Machine-learning estimates, not calculations

| Formula | Theory | Remark | Ideal work of separation [J m-2] |
|---|---|---|---|
| TaSi2(10-10)/Mg2Sn(110) interface | ML-estimated r²SCAN+rVV10 | this method failed a lab check: work of separation | 1.86 |
| cubic TaN(100)/BiCuS2(001) interface | ML-estimated r²SCAN+rVV10 | this method failed a lab check: work of separation | 1.48 |
| Sb2S3(100)/BeTe(110) interface | ML-estimated r²SCAN+rVV10 | - | 0.33 |
| NdHg(110)/Hf5Si3(10-10) interface | ML-estimated r²SCAN+rVV10 | - | 2.79 |
| YGe(010)/Ni2Ge(101) interface | ML-estimated r²SCAN+rVV10 | - | 2.9 |
| Ti5Al2C3(0001)/BaMg2Sb2(0001) interface | ML-estimated r²SCAN+rVV10 | this method failed a lab check: work of separation | 2.19 |
| Pm-3m LaPd3(111) on Pm-3m SrMg(111) | ML-estimated r²SCAN+rVV10 | - | 2.35 |
| Li(110)/Tb2O2Te(103) interface | ML-estimated r²SCAN+rVV10 | this method failed a lab check: work of separation | 1.29 |